At the ML-r²SCAN+U shifted to the HSE06 gap level, CoMg3V2(PO4)6 (space group P1) shows an onset of direct absorption at 1 per μm of 2.2 eV.
At the ML-r2SCAN meta-GGA level, BaSr₂ZnSi₂O₈ (space group I4̄) shows a zero point energy of 71 meV/atom.